Neural-network predictions for possibly hypothetical materials:

Fe4MnO8Zn (F-43m), at 300 kelvin by ML-r²SCAN+U → median speed (heat carriers) 3.67 km/s
Al3B4GdO12 (R32), at 300 kelvin by ML-r²SCAN+U → median speed (heat carriers) 3.50 km/s